Surrogate-model predictions

cubic ThN(111) on top of rhombohedral Zr$_3$O(10$\bar{1}$1)
functional: ML-predicted r²SCAN+rVV10
work of separation: 2.54 J/m²

α-Pt$_2$Si(112) on top of L12 ThRh$_3$(110)
functional: ML-predicted r²SCAN+rVV10
work of separation: 4.34 J/m²

rhombohedral Pd$_{20}$Te$_7$(11$\bar{2}$0) on top of tetragonal MnGa(001)
functional: ML-predicted r²SCAN+rVV10
work of separation: 3.41 J/m²

F-43m HoNiSb(110) on P63/mmc MoTe2(0001)
functional: ML-predicted r²SCAN+rVV10
work of separation: 0.77 J/m²

Pm-3m KNiF3(100) on F-43m ZnS(100)
functional: ML-predicted r²SCAN+rVV10
work of separation: 0.91 J/m²

hexagonal WB$_2$(0001) on top of orthorhombic Sr$_2$PdO$_3$(001)
functional: ML-predicted r²SCAN+rVV10
remark: this method failed a lab check: work of separation
work of separation: 1.7 J/m²

rock-salt ErAs(100) on top of MoSi2-type TaNi$_2$(112)
functional: ML-predicted r²SCAN+rVV10
work of separation: 2.6 J/m²

tetragonal Hf$_3$Si$_2$(100) on top of δ-NbN(100)
functional: ML-predicted r²SCAN+rVV10
work of separation: 2.92 J/m²

hexagonal Pt$_2$B(10$\bar{1}$0) on top of tetragonal BaCu$_2$O$_2$(100)
functional: ML-predicted r²SCAN+rVV10
remark: this method failed a lab check: work of separation
work of separation: 1.82 J/m²

Cmcm BaPd(010) on F-43m GaN(110)
functional: ML-predicted r²SCAN+rVV10
remark: this method failed a lab check: work of separation
work of separation: 1.5 J/m²

orthorhombic Pd$_3$Te$_2$(010) on top of orthorhombic Co$_2$Si(100)
functional: ML-predicted r²SCAN+rVV10
work of separation: 3 J/m²

tetragonal FeNi(100) on top of cubic LaMg$_2$(100)
functional: ML-predicted r²SCAN+rVV10
work of separation: 3.02 J/m²

cubic GeTe(111) on top of trigonal CaMg$_2$As$_2$(0001)
functional: ML-predicted r²SCAN+rVV10
work of separation: 0.74 J/m²

cubic Nb$_3$Ge(111) on top of tetragonal FePt(100)
functional: ML-predicted r²SCAN+rVV10
work of separation: 4.76 J/m²

fluorite-type PtIn$_2$(111) on top of hexagonal CdSe(11$\bar{2}$0)
functional: ML-predicted r²SCAN+rVV10
remark: this method failed a lab check: work of separation
work of separation: 0.78 J/m²

I4/mcm RbN3(100) on P63mc CdSe(10-10)
functional: ML-predicted r²SCAN+rVV10
work of separation: 0.34 J/m²

P21 Te2O5(001) on Pm-3m KMgF3(100)
functional: ML-predicted r²SCAN+rVV10
work of separation: 0.39 J/m²

fcc Al(100) on top of 1T-PdTe$_2$(0001)
functional: ML-predicted r²SCAN+rVV10
work of separation: 1.09 J/m²

L12 Ni$_3$Si(110) on top of L21 Co$_2$FeAl(111)
functional: ML-predicted r²SCAN+rVV10
work of separation: 5.14 J/m²

P4/nmm ZrSiSe(001) on Pm-3m HoTl(111)
functional: ML-predicted r²SCAN+rVV10
work of separation: 1.17 J/m²

body-centered tetragonal In(001) on top of tetragonal ZnCN$_2$(110)
functional: ML-predicted r²SCAN+rVV10
remark: this method failed a lab check: work of separation
work of separation: 0.51 J/m²

orthorhombic RuB$_2$(110) on top of cubic Pd$_3$Sn(110)
functional: ML-predicted r²SCAN+rVV10
work of separation: 3.6 J/m²

Sr(111) on C(001) (diamond structure)
functional: ML-predicted r²SCAN+rVV10
remark: this method failed its lab check
work of separation: 1.99 J/m²

orthorhombic Nb$_3$B$_4$(001) on top of orthorhombic PbCl$_2$(001)
functional: ML-predicted r²SCAN+rVV10
remark: this method failed a lab check: work of separation
work of separation: 1.5 J/m²